crystal  space group  method  result
Na3Ca2UTe6  C2/m, monoclinic  ML-r²SCAN+rVV10  maximum spin moment within an atomic sphere 1.69 μB
Cs3TaS4  Pnma  ML-r²SCAN+rVV10 and r²SCAN  ν of the strongest IR band 437 1/cm
YMgPdCu  F-43m, cubic  ML-DFT (r2SCAN)  ħω_p (intraband, unscreened) 6.20 eV
InSi2Sb  P41212, tetragonal  ML-r²SCAN+rVV10  mean atomic volume 26.7 Å³ per atom